Estimated by a model fitted to DFT

wurtzite GaN (P63mc), C on N's site next to Hf on Ga's site
functional: ML-HSE06
remark: shallow levels aren't counted
(1+/0) thermodynamic transition level above the valence band edge: 0.32 eV

baddeleyite-type HfO2, K-Sr pair (K(i)–Sr(Hf))
functional: surrogate HSE06
remark: shallow levels aren't counted
(2+/1+) thermodynamic transition level above the valence band edge: 0.31 eV

wurtzite AlN (P63mc), As on Al's site next to Si on N's site
functional: ML-estimated HSE06
remark: shallow levels aren't counted
(1-/3-) thermodynamic transition level above the valence band edge: 5.49 eV

alpha-Al2O3 (R-3c), Sc on Al's site next to a vacancy of Al
functional: ML-HSE06
remark: shallow levels aren't counted
(1+/0) thermodynamic transition level above the valence band edge: 0.97 eV

4H-SiC, Ge-Ca pair (Ge(Si)–Ca(C))
functional: ML-HSE06
remark: shallow levels aren't counted
(3+/2+) thermodynamic transition level above the valence band edge: 0.22 eV

anatase TiO2, Cl-Be pair (Cl(O)–Be(Ti))
functional: ML-predicted HSE06
remark: shallow levels aren't counted
(3+/1+) thermodynamic transition level above the valence band edge: 1.19 eV

diamond (C), Te-Si pair (Te(C)–Si(C))
functional: ML-estimated HSE06
remark: shallow levels aren't counted
(2+/1+) thermodynamic transition level above the valence band edge: 2.78 eV

tetragonal TiSrO3, S-Ca pair (S(O)–Ca(Sr))
functional: ML-predicted HSE06
remark: shallow levels aren't counted
(6+/4+) thermodynamic transition level above the valence band edge: 1.11 eV

BN (F-43m), Hf on B's site next to a vacancy of N
functional: ML-HSE06
remark: shallow levels aren't counted
(1-/2-) thermodynamic transition level above the valence band edge: 5.21 eV

HfSiO4 (I41/amd), Nb-As pair (Nb(Hf)–As(Hf))
functional: estimated HSE06
remark: shallow levels aren't counted
(0/1-) thermodynamic transition level above the valence band edge: 4.05 eV

zircon (ZrSiO4), Zr-Si pair (Zr(Si)–Si(Zr))
functional: surrogate HSE06
remark: shallow levels aren't counted
(2+/1+) thermodynamic transition level above the valence band edge: 0.4 eV

ordered Hf0.5Zr0.5O2 (Pc), Si-Mg pair (Si(Zr)–Mg(Hf)), atomically ordered alloy
functional: ML-HSE06
remark: shallow levels aren't counted
(0/2-) thermodynamic transition level above the valence band edge: 1.46 eV